At₃ClH₁₂Sr₈ (P-3m1, trigonal) by ML-r2SCAN -> ε(0) 10.3
F₂HfMoO₄ (P2₁/m, monoclinic) by ML-HSE06 -> predicted band gap Eg 4.29 eV